Surrogate-model predictions

With estimated r²SCAN+rVV10, we obtain for Cmcm TiSi2(021) on Pm-3m LaPb3(110) a work per unit area to separate the interface into two free surfaces of 1.68 J/m2.
With estimated r²SCAN+rVV10, we obtain for Mg(0001) on BaO-ended BaZrO3(001) (cubic perovskite structure) (remark: this method failed a lab check: a work of adhesion's change between two substrates) a reversible work per unit area to separate the interface into two free surfaces of 0.6 J/m2.
With estimated r²SCAN+rVV10, we obtain for Fd-3m LaRh2(110) on Im-3m Ta(110) a work per unit area to separate the interface into two free surfaces of 4.38 J/m2.
Calculations on orthorhombic yttrium monosilicide (010) on cubic yttrium hexaboride (110) with estimated r²SCAN+rVV10 yield a work per unit area to separate the interface into two free surfaces of 2.98 J/m2.
Calculations on fluorite-type nickel disilicide (111) on tetragonal yttrium phosphate (110) with estimated r²SCAN+rVV10 (remark: this method failed a lab check: work of separation) yield a work per unit area to separate the interface into two free surfaces of 0.54 J/m2.
Calculations on tetragonal Ca4Sb2O(001) on cubic Ca3SnO(100) with estimated r²SCAN+rVV10 yield a work per unit area to separate the interface into two free surfaces of 0.9 J/m2.
Calculations on orthorhombic strontium stannate (010) on cubic magnesium selenide (100) with estimated r²SCAN+rVV10 yield a work per unit area to separate the interface into two free surfaces of 1.47 J/m2.
Calculations on tetragonal Pd4Se(100) on cubic LaRu2(100) with estimated r²SCAN+rVV10 yield a work per unit area to separate the interface into two free surfaces of 3.86 J/m2.